Machine-learning estimates for known or invented materials (not first-principles results):

With ML-DFT-r2SCAN, we obtain for KAsN<sub>2</sub> in No. 122 a total integrated IR intensity of 3305 km/mol.